rhombohedral RhScS3 [No. 160] by ML-DFT (r2SCAN) -> 11 component of the elastic stiffness tensor in Voigt notation 156 GPa
NiCoF5 [P212121] by ML-r2SCAN+U -> 11 component of the elastic stiffness tensor in Voigt notation 108 GPa
trigonal In3Sr9O2 [No. 164] by ML-DFT (r2SCAN) -> 11 component of the elastic stiffness tensor in Voigt notation 59 GPa
cubic InRhEr4 [No. 216] by ML-DFT (r2SCAN) -> 11 component of the elastic stiffness tensor in Voigt notation 116 GPa
W3MoTe2Se4P2 [P3m1] by ML-r2SCAN+rVV10 -> 11 component of the elastic stiffness tensor in Voigt notation 202 GPa
orthorhombic SnIrCa4 [No. 28] by ML-DFT (r2SCAN) -> 11 component of the elastic stiffness tensor in Voigt notation 62 GPa
tetragonal CoGeS3 [No. 141] by ML-DFT (r2SCAN) -> 11 component of the elastic stiffness tensor in Voigt notation 67 GPa
orthorhombic In6Ag6La [No. 71] by ML-DFT (r2SCAN) -> 11 component of the elastic stiffness tensor in Voigt notation 125 GPa